Machine-learning estimates for known or invented materials (not calculations):

ML-DFT (r2SCAN) run on Zn2V2O7 [C2/m] finished: total infrared intensity = 13962 km/mol
ML-DFT (r2SCAN) run on Y2W4InAl3 [P-4m2] finished: elastic constant (C12) = 116 GPa
ML-r2SCAN+U run on K2Mn(SO4)F3 [P2_1/c] finished: electron density of states mass = 14.2 m_e
ML-DFT (r2SCAN) run on AuPd2Al3 [P4/mmm] finished: interband ε2 (0.5 eV) = 26.3
ML-r2SCAN+rVV10 run on PdIn3As2Se2 [P-4m2] finished: longitudinal sound speed = 3.76 km/s
ML-r2SCAN+rVV10 run on Al2I3Cl3 [P-1] finished: vibrational free energy (50 K) = 30.3 meV/atom
ML-DFT (r2SCAN) run on Si6Ge3Ir2Rh4 [I-42m] finished: hole polaron binding = 9.5 meV
ML-r2SCAN+rVV10 run on Pa5Te7 [C2/m] finished: estimated band gap with spin-orbit coupling = 0.00 eV
ML-r2SCAN+rVV10 run on GaVTe4 [Cm] finished: estimated band gap with spin-orbit coupling = 0.00 eV
ML-r2SCAN+rVV10 run on RbMg2GeSI5 [P-3m1] finished: distance to the next conduction band = 0.36 eV
ML-DFT (r2SCAN) run on TiMo2Nb3 [C2/m] finished: cohesive energy with spin-orbit coupling = 5.88 eV/atom
ML-DFT (r2SCAN) run on RbAlIn2Ir7 [P4/mmm] finished: rms Fermi velocity = 3.43 ×10⁵ m/s
ML-r2SCAN and HSE06 run on GaAsS3 [Cmc21] finished: largest harvesting figure = 2.47 GPa
ML-r2SCAN+rVV10 with HSE06 band edges run on Cu2ZnGeS4(001) (I-42m) grown on RuSe2(100) (Pa-3) finished: conduction offset (film less substrate) = 0.79 eV
ML-r2SCAN+rVV10 run on R-3c NdAlO3(10-14) on P3121 GeO2(10-10) finished: interface dipole = -0.85 eV
ML-hybrid DFT (HSE06) run on GeTaO4(011) surface [P2/c], from the bulk band edges finished: electron affinity = 3.26 eV